Neural-network predictions for possibly hypothetical materials:

compound & method & remark & result \\
\hline
TiAl(101) deposited on MoO$_{2}$(100) & ML-r2SCAN+rVV10 & this method failed a lab check & work of separation 2.78 J/m² \\
Ni(001) deposited on CaTiO$_{3}$(100) & ML-r2SCAN+rVV10 with HSE06 band edges & - & n-type SBH 0.25 eV \\